# ML estimates for real and hypothetical materials (not simulated directly)

When a-Zr0.62Mg0.38O1.62 is calculated with ML-r2SCAN+rVV10 (remark: a learned potential made the glass), the gravimetric density is 4.78 g/cm³.

We ran ML-r2SCAN+rVV10 on P-62m CaP(10-10) on Fm-3m Pd(110) (remark: this method failed a lab check) and found that its W_sep is 3.24 J/m².

When a tetragonal CaO2 (001)/cubic TiC (100) junction is calculated with ML-r2SCAN+rVV10 (remark: this method failed a lab check), the W_sep is 1.78 J/m².

When the Ta_Sc + Sc_Ta antisite pair in Sc2Ta2P3 (C2/m, #12) (charge: 0) is calculated with ML-DFT (r2SCAN), the formation energy of a close antisite pair is 1.41 eV.

When Sr4Cu2O7 (P21/c) is calculated with ML-r2SCAN+U, the bulk modulus B_0 is 104 GPa.

When a neutral N vacancy in SrThN (R3m) (N-rich) is calculated with ML-DFT (r2SCAN), the formation energy E_f is 3.95 eV.

We ran ML-DFT (r2SCAN) on LuTh3P2O3N (P3m1, #156) and found that its formation energy is -2.91 eV per atom.

We ran ML-r2SCAN with HSE06 band edges on an O substitutional on P (OP) in Cd2SnSiP4 (I-4, #82) (in the growth that favours it most) (remark: further charges may be stable) and found that its ΔH_f (E_F = E_VBM + E_g/2) is 2.25 eV.

When Nb12GePd3 (Pn-3) is calculated with ML-DFT (r2SCAN), the G-modulus is 72 GPa.

When AgH12C5N3Cl4 (P2_1/c, #14) is calculated with ML-r2SCAN+rVV10, the electron effective mass m* is 1.58 m0.

We ran ML-HSE06+SOC on the InGaAs (81.25% In)/InGaAs (12.5% In) interface on In0.8125Ga0.1875P(110) (remark: this method failed a lab check) and found that its valence band lineup (first layer measured from the second layer) is 0.17 eV.

We ran ML-r2SCAN+rVV10 on WP2S6 (P1, #1) and found that its hole effective mass is 1.97 m0.

When PbPt2O6 (C2/c, #15) is calculated with ML-DFT (r2SCAN), the static relative permittivity is 14.3.

When Tl (0001) bonded to antifluorite-type Li2O (110) is calculated with ML-r2SCAN+rVV10 with HSE06 band edges, the n-type Schottky barrier is 3.53 eV.

We ran ML-r2SCAN+rVV10 on Ba2SrCaTe4 (P2/m) and found that its electron effective mass m* is 0.39 m0.

We ran ML-r2SCAN+rVV10 with HSE06 band edges on Fm-3m NdTe(100) on Ama2 Sr2GeSe4(100) (remark: this method failed a lab check; 4f levels left out) and found that its n-type Schottky barrier is 0.34 eV.